Estimates for ideal, clean interfaces

ML-r²SCAN+rVV10 run on I4/mcm Ta2B(101) on I4/mmm In(110) finished: work of separation = 2.8 J/m²
ML-r²SCAN+rVV10 run on P-4m2 Si3Ge(112) [diamond structure (110)] on Cc Cu2SiSe3(010) finished: work of separation = 2 J/m²
ML-r²SCAN+rVV10 run on Pm-3m FeNi3(111) on Pm-3m ScAl3(111) finished: work of separation = 3.8 J/m²
ML-r²SCAN+rVV10 run on Ta2C (01-11) (P-3m1)/Co2Si (001) (Pnma) junction finished: work of separation = 4 J/m²
ML-r²SCAN+rVV10 run on Ru (0001) (P6_3/mmc)/CuBS2 (103) (I-42d) junction (remark: this method failed a lab check: work of separation) finished: work of separation = 2 J/m²
ML-r²SCAN+rVV10 run on TiB (210) (Pnma)/NbN (100) (Fm-3m) junction finished: work of separation = 4.1 J/m²
ML-r²SCAN+rVV10 run on P63/mmc Ti(0001) on R-3m RbPrSe2(0001) (remark: this method failed a lab check: work of separation) finished: work of separation = 0.5 J/m²
ML-r²SCAN+rVV10 run on Co (100) (Fm-3m)/Ti (0001) (P6_3/mmc) junction finished: work of separation = 5.7 J/m²
ML-r²SCAN+rVV10 run on NiAl(110) on Sr-ended SrHfO3(101) (orthorhombic perovskite structure) (remark: this method failed a lab check: a work of adhesion's change between two substrates) finished: work of separation = 1.3 J/m²
ML-r²SCAN+rVV10 run on Pnma Pt2Ge3(201) on Cmcm Zr3AlN(021) finished: work of separation = 3.6 J/m²
ML-r²SCAN+rVV10 run on VB (010) (Cmcm)/LaGa2 (10-12) (P6/mmm) junction finished: work of separation = 3.2 J/m²
ML-r²SCAN+rVV10 run on R3m NiS(11-20) on P41212 SiO2(100) (remark: this method failed a lab check: work of separation) finished: work of separation = 1.3 J/m²
ML-r²SCAN+rVV10 run on LaGa2 (0001) (P6/mmm)/RbNdO2 (0001) (R-3m) junction (remark: this method failed a lab check: work of separation) finished: work of separation = 0.7 J/m²
ML-r²SCAN+rVV10 run on Tl (0001) in contact with Si-terminated Ti3SiC2 (0001) (remark: this method has passed no lab check, and failed one on pairs that react) finished: work of separation = 1.3 J/m²
ML-r²SCAN+rVV10 run on Fm-3m Cu(111) on Fm-3m Ir(111) finished: work of separation = 4.2 J/m²
ML-r²SCAN+rVV10 run on I4/mmm BaO2(001) on P4/nmm SrHBr(001) finished: work of separation = 0.2 J/m²
ML-r²SCAN+rVV10 run on Al (110) (Fm-3m)/Y4C5 (100) (Pbam) junction finished: work of separation = 1.7 J/m²
ML-r²SCAN+rVV10 run on P63/mmc CuS(0001) on Pnma TlAgTe(001) (remark: this method failed a lab check: work of separation) finished: work of separation = 0.8 J/m²
ML-r²SCAN+rVV10 run on TiC (100) (Fm-3m)/BAs (100) (F-43m) junction (remark: this method failed a lab check: work of separation) finished: work of separation = 1.9 J/m²
ML-r²SCAN+rVV10 run on TiTc (111) (Pm-3m)/ZnTiO3 (0001) (R-3) junction (remark: this method failed a lab check: work of separation) finished: work of separation = 2.6 J/m²
ML-r²SCAN+rVV10 run on LiO (10-10) (P6_3/mmc)/Ba2Bi2O5 (100) (P2_1/c) junction finished: work of separation = 0.6 J/m²
ML-r²SCAN+rVV10 run on Pbcn V2C(110) on Fm-3m Ca(111) finished: work of separation = 2.4 J/m²
ML-r²SCAN+rVV10 run on Sr (001) in contact with Ca-terminated CaSnO3 (010) (remark: this method failed a lab check: a work of adhesion's change between two substrates) finished: work of separation = 1.1 J/m²
ML-r²SCAN+rVV10 run on Pm-3m ScPd3(100) on Pm-3m Sr3SnO(100) finished: work of separation = 2.1 J/m²
ML-r²SCAN+rVV10 run on Pt2Ge3 (100) (Pnma)/InSiTe3 (0001) (P-31m) junction (remark: this method failed a lab check: work of separation) finished: work of separation = 1 J/m²
ML-r²SCAN+rVV10 run on Ti2AlC (0001) (P6_3/mmc)/Bi2Se3 (0001) (R-3m) junction (remark: this method failed a lab check: work of separation) finished: work of separation = 3.1 J/m²
ML-r²SCAN+rVV10 run on ErMg (110) (Pm-3m)/Zr2Se (100) (Pnnm) junction finished: work of separation = 1.9 J/m²
ML-r²SCAN+rVV10 run on HoMg (110) (Pm-3m)/Be2C (111) (Fm-3m) junction (remark: this method failed a lab check: work of separation) finished: work of separation = 1.3 J/m²
ML-r²SCAN+rVV10 run on Fm-3m NbN(100) on Cmcm Pd3S(111) finished: work of separation = 2.3 J/m²
ML-r²SCAN+rVV10 run on CdS (10-10) (P6_3mc)/HoN (100) (Fm-3m) junction finished: work of separation = 0.8 J/m²
ML-r²SCAN+rVV10 run on Fe3Si (111) (Fm-3m)/NbAs (103) (I4_1md) junction finished: work of separation = 3.1 J/m²
ML-r²SCAN+rVV10 run on GdTaO4 (001) (P2/c)/NdGaO3 (100) (Pnma) junction finished: work of separation = 2.1 J/m²